# Machine-learning estimates for real and hypothetical materials (not first-principles results)

According to ML-r²SCAN, KRbPdF6 in P312 has a m_e* of 15.4 m0. At the ML-HSE06 level, Cs2BaMg6Sn2Se12 in C2/m shows a predicted bandgap of 1.85 eV. At the ML model of the study of a defect (r2SCAN, against HSE06's band edges, with one trapped carrier's self-interaction removed) level, Si at the P position (Si_P) in CaBiO(PO4) in P2_1/c (remark: further charges may be stable) shows a formation energy of the defect with the Fermi level at mid-gap, under growth conditions that favour it of 0.31 eV. At the ML-r²SCAN level, amorphous Si61Al30Zn9 oxide (remark: a learned potential made the glass) shows a static relative permittivity of 5.32. At the ML-r2SCAN with hybrid band edges level, B2Hf2O7 on a MoS2 monolayer substrate (remark: a learned potential made the glass; this method failed a lab check) shows a conduction band step from MoS2 to B2Hf2O7 of 2.53 eV. According to ML-r²SCAN, Sr10Zr2Zn3Te10O15 in Cc has a modulus of rigidity of 24.3 GPa. At the ML-r2SCAN+rVV10 level, a neutral Mo vacancy in GaMoTe2 in P1 (Mo-rich) shows a ΔE_f of 1.61 eV. According to ML-r2SCAN+rVV10, the Os(10-10)–Sb2Te3 monolayer interface has an energy per unit area to separate the interface into unrelaxed slabs of 3.36 J/m^2. According to an ML model of a dielectric-dependent hybrid with spin–orbit coupling, BiScO3/CaZr0.5Ge0.5O3 on KNbO3(001) (remark: this method failed a lab check) has a valence band step from CaZr0.5Ge0.5O3 to BiScO3 of 1.28 eV. According to ML-DD-RSH-CAM, Al at the O position (Al_O) in SrCuSbOSe2 in P2_1/m (remark: further charges may be stable) has a charge-state transition level (0/-) referenced to the VBM of 1.09 eV. According to ML-r²SCAN, a NiSi2/GaN(0001) Schottky junction has an interfacial energy γ of 1.21 J/m^2. According to ML-r2SCAN with HSE06 band edges, interstitial H in TiAs2O7 in C2/c (in the growth that favours it most) (remark: further charges may be stable) has a formation energy (E_F = E_g/2) of -0.20 eV.